Estimated by a model fitted to DFT

zinc blende SiC, carbon-tin pair (C_Si–Sn_C) by ML-predicted HSE06 hybrid DFT -> pairing energy (positive means attraction) for C_Si^{0} + Sn_C^{+2} → (C_Si–Sn_C)^{+2} 2.29 eV
ferroelectric orthorhombic HfO2, aluminum-indium pair (Al_Hf–In_Hf) by ML-predicted HSE06 hybrid DFT -> pairing energy (positive means attraction) for neutral pair from neutral constituents 1.24 eV
α-Al2O3 (R-3c), beryllium-beryllium pair (Be_Al–Be_Al) by ML-estimated HSE06 hybrid DFT -> pairing energy (positive means attraction) for Be_Al^{-1} + Be_Al^{-1} → (Be_Al–Be_Al)^{-2} -0.5 eV